formula; symmetry; case; method; remark; result
wadeite-type K2HfSi3O9; -; K monovacancy; ML-DD-RSH-CAM; further charges may be stable; transition level above valence band (+1/0) 1.3 eV
FrRbS; R-3m, #166; -; ML-r2SCAN+rVV10; -; shear modulus 6 GPa
W; -; Co in dilute solid solution; ML-r²SCAN; -; heat of solution from its element 1.2 eV
Al0.0625Ga0.9375N/In0.1875Al0.5625Ga0.25N on In0.1875Ga0.8125N(0001); -; -; ML-HSE06+SOC; this method failed a lab check; electron barrier from the first layer into the second 0.1 eV
interface between Pt (111) and rock salt-structured MgO (001); -; -; ML-r2SCAN+rVV10 with HSE06 band edges; -; electron barrier 4.4 eV
Ca2Ge3O8; C2/m, #12; -; ML-r2SCAN+U; -; mean linear thermal expansion at 300 K 8 ppm/K
amorphous Zr64Te25As11; -; -; ML-r2SCAN+rVV10; a learned potential made the glass; Young's modulus 84 GPa
BaAg2O2; I41/amd, #141; substitutional I impurity at the O site; ML-HSE; further charges may be stable; transition level above valence band (0/-1) 2.5 eV
Zn9In12Sn10O39; R3, #146; -; ML-r²SCAN; -; bulk modulus 98 GPa
amorphous SiO2/HfO2 with an oxide layer of 75% Mo and 25% Y; -; -; ML-r²SCAN; "a learned potential made the glass; this method failed a lab check; the HfO2 is largely crystalline"; threshold shift -0.26 V
La4ThSbTe4; I4/m, #87; (0 0 1) face; ML-r2SCAN+rVV10; -; work function 2.8 eV
SrPF5; Cmcm, #63; (1 1 0) face; ML-r2SCAN+rVV10; -; ionization energy 7.0 eV
amorphous SnO2-Ga2O3-SiO2 (molar ratio 85.9:4.7:9.4); -; -; ML-r2SCAN+rVV10; a learned potential made the glass; density 6.1 g/cm³
Sc2Se3; C2/m, #12; substitutional Co impurity at the Sc site; ML-r2SCAN with HSE06 band edges; further charges may be stable; transition level above valence band (0/-1) 0.5 eV
Ba4SnTi2O10; Cmce, #64; -; ML-r²SCAN; -; electron effective mass 3 electron masses
NdAgO2; R-3m, #166; -; ML-r²SCAN; -; electronic permittivity by r2SCAN 4.5